Machine-learning estimates, not calculations

crystal & functional & remark & work of separation [J m-2] \\
\hline
LaGa$_2$ (0001) [P6/mmm]/YGa$_2$ (11-20) [P6/mmm] interface & surrogate r2SCAN+rVV10 & - & 2.78 \\
Rb$_2$Se$_3$ (110) [Cmc2$_1$]/PbTi$_3$O$_7$ (001) [P2$_1$/m] interface & surrogate r2SCAN+rVV10 & - & 0.72 \\
Pnma MoGe2(001) on Cmce Ga(111) & surrogate r2SCAN+rVV10 & - & 2.69 \\
Fd-3m C(110) on P21/m PbTi3O7(100) & surrogate r2SCAN+rVV10 & - & 0.73 \\
Al(111) on ZrO2(100) (polar orthorhombic hafnia structure) & surrogate r2SCAN+rVV10 & this method failed a lab check: a work of adhesion's change between two substrates & 1.26 \\
R-3m Sb(0001) on F-43m AlP(111)B & surrogate r2SCAN+rVV10 & this method failed a lab check: work of separation & 0.34 \\
YSb (100) [Fm-3m]/HfZrO$_4$ (110) [P-1] [baddeleyite (110)] interface & surrogate r2SCAN+rVV10 & this method failed a lab check: work of separation & 0.95 \\
I41/amd YSi2(001) on I4/mmm TiAl3(001) & surrogate r2SCAN+rVV10 & - & 3.93 \\
BaPd (010) [Cmcm]/Co$_2$B (101) [I4/mcm] interface & surrogate r2SCAN+rVV10 & - & 1.97 \\
Cmmm Ta5B6(010) on P63mc AlN(10-10) & surrogate r2SCAN+rVV10 & this method failed a lab check: work of separation & 2.76 \\
TiSi$_2$ (021) [Cmcm]/CuInTe$_2$ (110) [I-42d] interface & surrogate r2SCAN+rVV10 & this method failed a lab check: work of separation & 0.9 \\
I-42d CdSnP2(110) on P-4m2 HgCdTe2(100) [zincblende (110)] & surrogate r2SCAN+rVV10 & - & 0.54 \\